Sr2Cu4GaSn3 (P-4m2)
functional: ML-DFT (r2SCAN)
cohesive energy with spin-orbit coupling: 3.45 eV/atom

CsBe2InS4 (I222)
functional: ML-r2SCAN+rVV10
cohesive energy with spin-orbit coupling: 4.02 eV/atom